Estimated by a model fitted to DFT

* bcc Nb(111)/tetragonal Mo5Si3(101) stack: ML-r2SCAN+rVV10 work of separation (WoS) 4.51 J/m^2